a-Si-B-Al-Zr-O (cation ratio Si:B:Al:Zr = 51:26:13:10) | ML-r²SCAN+rVV10 (remark: a learned potential made the glass) | density ρ 2.47 g/cm³